Machine-learning estimates, not calculations

4H-SiC (space group P63mc), Ag on C's site next to Be on Si's site | ML-estimated HSE06 | binding energy (positive if they attract) (Ag_C(+2) + Be_Si(-1) → Ag_C–Be_Si(+1)) 3.48 eV